Machine-learning estimates, not calculations

## Cmce BaB2Se6(001) on Pm-3m ScF3(110)
ML-r2SCAN+rVV10 results
work of separation per unit area: 0.5 J/m²